Surrogate-model predictions

The (Ca_Si + H_i) complex in α-quartz silica (space group P3221) was studied in ML-estimated HSE06 (remark: shallow levels aren't counted), where its (+1/0) charge transition level below the CBM equals 6.24 eV.

The (In_Hf + Ni_Hf) complex in monoclinic hafnia (space group P21/c) was studied in ML-predicted HSE06, where its association energy (energy released on pairing) for In_Hf (q = -1) + Ni_Hf (q = -1) ⇌ (In_Hf–Ni_Hf) (q = -2) equals -0.02 eV.